Compound & Symmetry & System & Method & Ionization potential [eV] \\
\hline
rhombohedral BiNaS$_2$ & R-3m, #166 & (01-18) face & ML-r²SCAN & 5.05 \\